Approximate values from a learned model for real and hypothetical materials (not first-principles results)

Formula  Symmetry  Case  Functional  Remark  E(0/-) - E_VBM [eV]
barium copper sulfur fluoride  P4/nmm  Mn-for-Cu substitution (Mn_Cu)  ML-r2SCAN with HSE06 band edges  further charges may be stable  2.55
OsTe2  Pnnm  O on Te's site  ML-HSE06  further charges may be stable  0.85